# Output of a DFT surrogate for real and hypothetical materials

tetragonal Nb$_4$Fe$_4$Si$_7$ (I4/mmm), (100) slab by ML-r2SCAN meta-GGA -> energy of hydrogen adsorption with the regularized-restored SCAN (r²SCAN) functional -0.96 eV
interface between largely disordered HfRu and a-Al$_2$O$_3$ by ML-r2SCAN meta-GGA (remark: a learned potential made the glass) -> unrelaxed work of separation 3.81 J/m²
EuTb2S4 (I-42d) by ML-r²SCAN+rVV10 -> mean κ$_{lat}$ at room temperature with no phonon–isotope scattering (r2SCAN phonon BTE) 1.97 W/mK
monoclinic Cs$_3$NpUBr$_9$ (P2$_1$) by ML-HSE06 hybrid DFT -> predicted band gap 2.64 eV
Y2IrGa6 (C2/m) by ML-r2SCAN meta-GGA -> plasma frequency 3.71 eV
orthorhombic BaCoOS (Cmcm), (100) slab, from the bulk band edges by ML-HSE06 hybrid DFT -> ionization potential (IP) 4.67 eV
pentatantalum trisilicide/AlGaN$_2$(10$\bar{1}$0) stack by ML-r2SCAN meta-GGA -> specific interfacial energy 2.07 J/m²
Cd8Zn23InNTe31 (P1) by ML-HSEsol -> predicted band gap 1.63 eV
magnesium chloride (0001) (P$\bar{3}$m1) grown on LiNdO$_2$(0001) (R$\bar{3}$m) by ML-r²SCAN+rVV10 with HSE06 band edges (remark: 4f levels left out) -> valence band offset ΔE$_v$ (positive if lower in LiNdO$_2$) -4.13 eV
lead titanate/Ba$_{0.5}$Ca$_{0.5}$HfO$_3$ interface, coherently strained to (001)-oriented SrTiO$_3$ by an ML model of a dielectric-dependent hybrid + SOC (remark: this method failed a lab check) -> valence band offset ΔE$_v$ (positive if lower in Ba$_{0.5}$Ca$_{0.5}$HfO$_3$) 1.49 eV
hexagonal Ba$_4$Ta$_2$O$_9$ (P6$_3$/m) by ML-r2SCAN meta-GGA -> ε(0) 15.9
Au2Ga on ZnO(10-10) by ML-r²SCAN with HSE06 band edges (remark: this method failed a lab check) -> n-type Schottky barrier height -0.05 eV